# Properties predicted by machine learning (not first-principles results)

[ML-r2SCAN] Y5IrNi4 (No. 123): elastic anisotropy index Aᵁ = 0.04